Estimated by a model fitted to DFT

Q: What does ML-predicted r2SCAN give for mobile interstitial Re carrying total charge 0 in AlAs in F-43m (zinc-blende)?
A: The energy barrier for diffusion (excluding formation) is 1.26 eV.